Surrogate-model predictions

| Crystal | System | Functional | Remark | E_C − ε(+2/0) [eV] |
|---|---|---|---|---|
| silicon | Cu_i-F_i complex | estimated HSE06 | shallow levels aren't counted | 0.87 |